Q: What does ML-r2SCAN meta-GGA give for LaHfScN3 in P21/m?
A: The ε′(633 nm) is 3.8.

Task: estimate the ML-r2SCAN meta-GGA result for K3Ca3AlGaAu10 in Cmcm.
Answer: ε′(633 nm) -5.7

Q: What does ML-r2SCAN meta-GGA give for La5Zr5Zn2Cu2Ir2 in Pbam?
A: The ε′(633 nm) is -4.1.

Task: estimate the ML-r2SCAN meta-GGA result for Ba3Pt3Ga in Cmcm.
Answer: ε′(633 nm) -0.6

Q: What does ML-r2SCAN meta-GGA give for MgMn3Sn2 in Cmmm?
A: The ε′(633 nm) is -2.0.

Q: What does ML-r2SCAN meta-GGA give for Cu3PbSeS3 in Cm?
A: The ε′(633 nm) is 5.4.

Task: estimate the ML-r2SCAN meta-GGA result for Zr3Re5Os in R-3.
Answer: ε′(633 nm) -0.8

Q: What does ML-r2SCAN meta-GGA give for Sc2SrNi2 in Immm?
A: The ε′(633 nm) is -1.7.

Q: What does ML-r2SCAN meta-GGA give for V2Cu3Ir3 in Amm2?
A: The ε′(633 nm) is 3.8.

Task: estimate the ML-r2SCAN meta-GGA result for NbPt2In in P63/mmc.
Answer: ε′(633 nm) 16.7

Task: estimate the ML-r2SCAN meta-GGA result for La3Ba4Ir4 in Immm.
Answer: ε′(633 nm) 5.6

Q: What does ML-r2SCAN meta-GGA give for germanium telluride (GeTe) in Imm2?
A: The ε′(633 nm) is 8.2.

Task: estimate the ML-r2SCAN meta-GGA result for Hf2Ta2TiPd3 in P4/mmm.
Answer: ε′(633 nm) -7.9

Q: What does ML-r2SCAN meta-GGA give for YAu2Sc7 in I4/mmm?
A: The ε′(633 nm) is -1.8.

Task: estimate the ML-r2SCAN+rVV10 result for Ba13SrCu3Si2Rh5 in P4mm.
Answer: ε′(633 nm) 1.2

Task: estimate the ML-r2SCAN meta-GGA result for Mg7Ti2CrSe in C2/m.
Answer: ε′(633 nm) -3.9

Q: What does ML-r2SCAN+rVV10 give for PtInTe4 in C2/m?
A: The ε′(633 nm) is -3.8.

Task: estimate the ML-r2SCAN meta-GGA result for Co2Au2Cu in C2/m.
Answer: ε′(633 nm) -9.7

Task: estimate the ML-r2SCAN meta-GGA result for Y2Ru6B in R-3m.
Answer: ε′(633 nm) -9.0

Q: What does ML-r2SCAN meta-GGA give for NiAuGe2 in P-3m1?
A: The ε′(633 nm) is -9.8.

Task: estimate the ML-r2SCAN meta-GGA result for Sr2AgIn2 in C2/m.
Answer: ε′(633 nm) -5.8

Q: What does ML-r2SCAN meta-GGA give for Cr3FeRh4 in I4/mmm?
A: The ε′(633 nm) is -6.4.

Task: estimate the ML-r2SCAN meta-GGA result for Cu4Sr13 in C2/m.
Answer: ε′(633 nm) -8.0

Task: estimate the ML-r2SCAN meta-GGA result for SrPt2GeSb in P21/m.
Answer: ε′(633 nm) -6.5

Q: What does ML-r2SCAN meta-GGA give for TaMn5Al4 in P4/mmm?
A: The ε′(633 nm) is 0.8.

Q: What does ML-r2SCAN+rVV10 give for V2Bi4MoPd2 in P-1?
A: The ε′(633 nm) is 3.2.

Q: What does ML-r2SCAN meta-GGA give for La2Cu4GaGe3 in P-4m2?
A: The ε′(633 nm) is 1.4.

Task: estimate the ML-r2SCAN meta-GGA result for Mg2Ga2Ge3 in C2/m.
Answer: ε′(633 nm) 11.2

Task: estimate the ML-r2SCAN+rVV10 result for Na3CuSi4Pt4 in C2/m.
Answer: ε′(633 nm) -5.1

Task: estimate the ML-r2SCAN meta-GGA result for Ba3La8Ga in R3m.
Answer: ε′(633 nm) -10.3

Task: estimate the ML-r2SCAN meta-GGA result for TaVCr3 in Cmcm.
Answer: ε′(633 nm) 13.6

Q: What does ML-r2SCAN meta-GGA give for NiPd2As2 in Ibam?
A: The ε′(633 nm) is -3.5.